Rough figures, taken from calculations and perturbed at random

| Compound | Symmetry | Case | Functional | Remark | Result |
|---|---|---|---|---|---|
| diamond cubic Si | Fd-3m | Al on Si's site next to interstitial Cu | approximate DFT-HSE06 | - | association energy (Fermi energy at the valence band edge, isolated defects minus complex) 0.49 eV |
| alpha-Al2O3 | R-3c | H-La pair (H_{i}–La_{Al}) | approximate DFT-HSE06 | the host may rearrange around La_Al–H_i(+3) | ε(3+/2+) − E_v -0.54 eV |
| monoclinic ZrO2 | P21/c | C on O's site next to Ca on Zr's site | approximate DFT-HSE06 | C_O(+6) may not be converged; the host may rearrange around Ca_Zr(0) | association energy (Fermi level at the host's own trapped hole's level, isolated defects minus complex) 1.06 eV |
| β-Ga2O3 | C2/m | Fe-Cl pair (FeGa–ClO) | approximate DFT-HSE06 | - | association energy (neutral defects, isolated defects minus complex) 0.98 eV |
| hexagonal La2O3 | - | Sr-Si pair (SrLa–SiLa) | approximate DFT-HSE06 | - | association energy (neutral defects, isolated defects minus complex) 4.48 eV |
| 4H-SiC | P63mc | S on C's site next to interstitial F | approximate DFT-HSE06 | - | association energy (S_{C}^+ + F_{i}^- → (S_{C}-F_{i})^0, isolated defects minus complex) 1.38 eV |
| baddeleyite-type HfO2 | - | Ti-Al pair (TiHf–AlHf) | approximate DFT-HSE06 | - | association energy (neutral defects, isolated defects minus complex) -0.1 eV |
| wurtzite GaN | - | Sc-Be pair (ScGa–BeGa) | approximate DFT-HSE06 | - | association energy (Fermi energy at mid-gap, isolated defects minus complex) 0.23 eV |